Learned estimates of DFT results for possibly hypothetical materials (not first-principles results)

Calculations on ZnMnF4 (zinc manganese fluoride) (space group P2/c, #13) with ML-r²SCAN+U yield a predicted Eg (direct) of 3.34 eV.
With ML-DFT (r2SCAN), we obtain for Ca8Mg2NiAu intermetallic (space group P422, #89) a density of 2.65 g/cm³.
Calculations on NiPd2Ag intermetallic (space group P4/mmm, #123) with ML-DFT (r2SCAN) yield a root mean square (RMS) electron velocity on the Fermi surface of 5.61 ×10⁵ m/s.
Calculations on LaSc3Ti8Fe4O28 (space group P-6m2, #187) with ML-DFT (r2SCAN) yield a density of 4.47 g/cm³.
With ML-r²SCAN+rVV10 shifted to the HSE06 gap, we obtain for TlCuSc2S4 (thallium copper scandium sulfide) (space group I41, #80) a real refractive index (589 nm) of 3.12.
With ML-DFT (r2SCAN), we obtain for langasite-type Sr3Ga3TaSi2O14 an electron effective mass along c of 0.39 m_0.
With ML-r²SCAN+rVV10, we obtain for Zn3NiAg2Te6 (zinc nickel silver telluride) (space group P21/m, #11) a lowest energy among non-FM spin configurations, referenced to FM of -5 meV per magnetic atom.
With ML-r²SCAN+rVV10, we obtain for Rb2HfIBr5 (space group I4mm, #107) an E_CB2 − E_CB1 of 0.02 eV.